At the ML-r2SCAN+U level, Li2Ni3CoO8 (P212121) shows an estimated band gap of 0.89 eV.

At the ML-r2SCAN level, SnF (P1) shows an estimated band gap of 0.00 eV.